# Surrogate-model predictions for real and hypothetical materials

We ran ML-DFT-r2SCAN on Co2Pd3Cu in P4/mmm and found that its plasma frequency is 6.33 eV.

When Zr2Co12Si7 in P-6 is calculated with ML-DFT-r2SCAN, the plasma frequency is 1.45 eV.

When Zr8FeCu7NiRh7 in C2/m is calculated with ML-DFT-r2SCAN, the plasma frequency is 2.71 eV.

We ran ML-DFT-r2SCAN on Fe6Ga3Pd in R32 and found that its plasma frequency is 4.81 eV.

We ran ML-DFT-r2SCAN on Ca3LaNa8 in R3m and found that its plasma frequency is 2.68 eV.

When Y3Co2 in Cmmm is calculated with ML-DFT-r2SCAN, the plasma frequency is 1.75 eV.

When Ag3Hg2In in C2/m is calculated with ML-DFT-r2SCAN, the plasma frequency is 6.99 eV.

We ran ML-DFT-r2SCAN on Ta3W4Mo in P4/mmm and found that its plasma frequency is 7.13 eV.

We ran ML-DFT-r2SCAN on Y3In4Ni4 in C2/m and found that its plasma frequency is 3.37 eV.

When CaIr5Zn7 in Imm2 is calculated with ML-DFT-r2SCAN, the plasma frequency is 3.23 eV.

When Zr6CoPd2 in P-62m is calculated with ML-DFT-r2SCAN, the plasma frequency is 2.97 eV.

We ran ML-DFT-r2SCAN on Mg3MnAl2 in P4mm and found that its plasma frequency is 5.01 eV.

When HgP3 in Pmmn is calculated with ML-DFT-r2SCAN, the plasma frequency is 4.27 eV.

When Fe3In2Se2 in R-3m is calculated with ML-DFT-r2SCAN, the plasma frequency is 2.89 eV.

When Zr2TiAlGa2Pd18 in Pnma is calculated with ML-DFT-r2SCAN, the plasma frequency is 2.77 eV.

When Zr4PtMg in P-1 is calculated with ML-DFT-r2SCAN, the plasma frequency is 2.50 eV.

When AlNbMn2 in Fm-3m is calculated with ML-DFT-r2SCAN, the plasma frequency is 4.41 eV.

When Zr15Ga6TeSe2 in I4/mcm is calculated with ML-DFT-r2SCAN, the plasma frequency is 2.01 eV.

We ran ML-DFT-r2SCAN on Fe3Pt2 in Pmmn and found that its plasma frequency is 5.39 eV.

When MgRu2Cu2 in P4/mbm is calculated with ML-DFT-r2SCAN, the plasma frequency is 3.30 eV.

We ran ML-DFT-r2SCAN on Re2BeB3 in P3m1 and found that its plasma frequency is 4.96 eV.

When PrPd2Cu2Ag in Imm2 is calculated with ML-DFT-r2SCAN, the plasma frequency is 3.87 eV.

We ran ML-DFT-r2SCAN on Al2Mg3Co in R-3m and found that its plasma frequency is 3.90 eV.

When Zr2Zn16Ga in R3m is calculated with ML-DFT-r2SCAN, the plasma frequency is 3.93 eV.

When ScNb2Tc2 in R-3m is calculated with ML-DFT-r2SCAN, the plasma frequency is 4.79 eV.

When Pd4Ti3Ge in Pmma is calculated with ML-DFT-r2SCAN, the plasma frequency is 2.56 eV.

When TlPb in P4/mmm is calculated with ML-r2SCAN, from the Fermi surface, the average plasma frequency is 8.07 eV.

When CoP2Te4 in Fd-3m is calculated with ML-r2SCAN+rVV10, the plasma frequency is 1.79 eV.

When La6CuAu5 in Immm is calculated with ML-DFT-r2SCAN, the plasma frequency is 4.49 eV.

When Pt14Te25 in Cm is calculated with ML-DFT-r2SCAN, the plasma frequency is 2.01 eV.

When ScGaSnPt in P4/mmm is calculated with ML-DFT-r2SCAN, the plasma frequency is 5.81 eV.

We ran ML-r2SCAN+rVV10 on La2YP2 in P4/mbm and found that its plasma frequency is 2.47 eV.